Surrogate-model predictions

{"compound": "Cu3TaTe4(100) [P-43m] on top of ZnAl2Te4(100) [I-4]", "method": "ML-predicted r2SCAN+rVV10", "work of interfacial separation [J/m^2]": 0.4}
{"compound": "NbB(010) [Cmcm] on top of Ni2Si(100) [Pnma]", "method": "ML-predicted r2SCAN+rVV10", "work of interfacial separation [J/m^2]": 5.2}
{"compound": "R-3m AgScO2(01-12) on Fm-3m KCl(100)", "method": "ML-predicted r2SCAN+rVV10", "work of interfacial separation [J/m^2]": 0.5}
{"compound": "NdMg2(111) [Fd-3m] on top of YPt2(110) [Fd-3m]", "method": "ML-predicted r2SCAN+rVV10", "work of interfacial separation [J/m^2]": 3.1}
{"compound": "MoP2(010) [Cmc21] on top of Ni(111) [Fm-3m]", "method": "ML-predicted r2SCAN+rVV10", "work of interfacial separation [J/m^2]": 3}
{"compound": "BaTe2(112) [I4/mcm] on top of MgGeAs2(110) [I-42d]", "method": "ML-predicted r2SCAN+rVV10", "work of interfacial separation [J/m^2]": 0.5}
{"compound": "BaB2Se6(001) [Cmce] on top of AlAs(110) [F-43m]", "method": "ML-predicted r2SCAN+rVV10", "work of interfacial separation [J/m^2]": 0.3}
{"compound": "Cd(0001) on SnO2(101) (rutile structure)", "method": "ML-predicted r2SCAN+rVV10", "remark": "this method failed a lab check: a work of adhesion's change between two substrates", "work of separation (WoS) [J/m^2]": 1.2}